Learned estimates of DFT results for real and hypothetical materials (not calculations).

an ML model of an optimally tuned hybrid with spin-orbit coupling gives Tl2PbHfSe4 (C2/c) a predicted electronic band gap of 1.04 eV.
ML-GW (G0W0@HSE06) predicts that trigonal Cd5MnO4(OH)7Cl2 (P3m1) has a predicted electronic band gap of 4.51 eV.
ML-HSE06 hybrid DFT gives rhombohedral LiZn4P3 (R-3m) a predicted electronic band gap of 1.17 eV.
ML-PBE0 gives Sr2CaWO6 (P21/c) a predicted electronic band gap of 5.46 eV.
ML-HSE06 hybrid DFT predicts that monoclinic Sc11Si6C6 (P21/c) has a predicted electronic band gap of 0.00 eV.
ML-HSE06 hybrid DFT gives cubic AcNiO3 (Pm-3m) a predicted electronic band gap of 0.00 eV.
ML-HSE06 hybrid DFT predicts that orthorhombic K3BiSb2 (Ibam) has a predicted electronic band gap of 0.97 eV.
ML-HSE06 hybrid DFT predicts that SrSb2F12 (P-1) has a predicted electronic band gap of 7.26 eV.
ML-HSEsol predicts that trigonal PbSn2MgTi2O9 (P3c1) has a predicted electronic band gap of 2.75 eV.
ML-G0W0 with spin-orbit coupling gives monoclinic Ba3ZrP8 (P21/c) a predicted electronic band gap of 1.45 eV.
ML-DD-RSH-CAM with spin-orbit coupling gives ScGa3O6 (C2/c) a predicted electronic band gap of 6.20 eV.
ML-HSE06 hybrid DFT predicts that orthorhombic AlO(NO3) (Pbca) has a predicted electronic band gap of 5.35 eV.